At the ML-r2SCAN level, HfZr12Mn16Au2 (Amm2) shows a free-carrier plasma frequency of 1.6 eV. At the ML-r2SCAN level, Fe0.75Ta0.12B0.13 glass (remark: a learned potential made the glass; the modulus is about 15% above a fully relaxed glass's) shows a Young's modulus of 160 GPa. According to ML-r2SCAN, tetragonal RbCsGe2F10 (No. 139) has a formation energy of -2.9 eV atom⁻¹. According to ML-PBEsol, the (10-2) surface of Hf2GaSi (P21/m) has a specific surface energy of 2.0 J/m^2. According to an ML model of a dielectric-dependent hybrid + spin-orbit coupling, K0.5Ag0.5Ta0.5Nb0.5O3/KTa0.25Nb0.75O3 on K0.5Ag0.5NbO3(001) (remark: this method failed a lab check) has a hole barrier from the first layer into the second layer of 0.2 eV. At the ML-DD-RSH-CAM level, the Cu_i defect in orthorhombic MoMg3N4 (No. 31) (remark: further charges may be stable) shows an E(+/0) - E_VBM of 4.0 eV. According to ML-r2SCAN, tetragonal MoV (No. 136) has a room-temperature resistivity of 11 μΩ-cm. According to ML-r2SCAN with HSE06 band edges, Fe on Nb's site in Ba2InNbO6 (Fm-3m) (remark: further charges may be stable) has an E(+/0) - E_VBM of 1.0 eV. At the ML-r2SCAN+rVV10 level, the P-6m2 InSe (0001)/Pca2_1 ZrO2 (100) interface (remark: this method failed a lab check) shows a work of separation of 0.3 J/m^2. According to ML-HSE06, orthorhombic UBiBaNaO7 (No. 74) has a predicted band gap of 2.8 eV. At the ML-r2SCAN level, monoclinic Au7Mo7Ni5Be3 (No. 4) shows a free-carrier plasma frequency of 2.5 eV. At the ML-r2SCAN+rVV10 with HSE06 band edges level, P-3m1 AgScSe2(10-10) on P4/nmm WO3(001) shows a hole barrier from the film into the substrate of 2.2 eV.